These calculated values have been blurred a little, so none is exact

monoclinic HfO2 in P21/c, zirconium at a hafnium site paired with a V_O vacancy; approximate HSE06; +2/+1 level, VBM-referenced 3.48 eV
α-Al2O3, Ti atom occupying an Al site paired with Zn on the Al site; approximate HSE06; thermodynamic charge transition level (-1/-2) from the valence band 7.17 eV
4H-SiC, P on Si's site next to interstitial C; approximate HSE06; ε(0/-1) − E_V 2.31 eV